Estimates for ideal, clean interfaces

According to ML-predicted r²SCAN+rVV10, P-3m1 Ti2O(10-10)/R-3m PtCoO2(01-12) has a work of separation of 4.68 J m-2.

At the ML-predicted r²SCAN+rVV10 level, ruthenium diboride-type OsB2(210) with a Pb(111) overlayer (remark: this method has passed no lab check, and failed one on pairs that react) shows a work of separation of 1.53 J m-2.

At the ML-predicted r²SCAN+rVV10 level, delafossite-type PtCoO2(11−20) with a Pt(111) overlayer (remark: this method has passed no lab check, and failed one on pairs that react) shows a work of separation of 2.46 J m-2.

According to ML-predicted r²SCAN+rVV10, I4/mmm In(001)/I4/mcm Hf2Si(101) has a work of separation of 2.3 J m-2.